Neural-network predictions for materials that may not exist.

Compound  Space group  Functional  Largest intraband plasma frequency [eV]
Y₃HfAs₄  P2/c, no. 13  ML-r2SCAN+rVV10  3.96
Sc₃In₆Ni₂N₄  Cmmm, no. 65  ML-r2SCAN  4.61
HfIrGa2  P4/mmm  ML-r2SCAN  5.70
Zr3Fe2In2  Cmmm  ML-r2SCAN  3.97
Hf₆PtIn₂  P-62m, no. 189  ML-r2SCAN  6.11
Bi₄PtS₃  Pmmm, no. 47  ML-r2SCAN+rVV10  4.32
YZr6Sn4  R-3m  ML-r2SCAN  3.48
LaNbGe₃  P6₃/mmc, no. 194  ML-r2SCAN  3.14
Y₂PdSn₃  Cm, no. 8  ML-r2SCAN  3.20
Lu₁₅ZrCo₂₄Ni₁₄Ir₂  Pmma, no. 51  ML-r2SCAN  2.71
ZrRhPdZn  I-4m2, no. 119  ML-r2SCAN  7.33
Th₂AlSi₂  P4/mbm, no. 127  ML-r2SCAN  3.21
CaTeAl₁₁  C2/m, no. 12  ML-r2SCAN  7.09
V₁₂Ba₃Te  Pmmm, no. 47  ML-r2SCAN  1.88
TaV₄W₅  P4/mmm, no. 123  ML-r2SCAN  7.46
Sc₇AlFe₂Ag₈  R-3m, no. 166  ML-r2SCAN  3.07
YbRh₄Ge₄  I4/m, no. 87  ML-r2SCAN  3.37
LaHfAl  P2₁/c, no. 14  ML-r2SCAN  2.30
La₃Pd₃Sc  Imm2, no. 44  ML-r2SCAN  3.06
Ba₈P₅  Amm2, no. 38  ML-r2SCAN+rVV10  0.68
Ta₂MoGa₂  P4/mbm, no. 127  ML-r2SCAN  2.66
AuCuNi₂  Pnma, no. 62  ML-r2SCAN  4.89
Ca2IrSbN  P4/mmm  ML-r2SCAN  7.22
Sc6Au2O  P21/c  ML-r2SCAN  1.44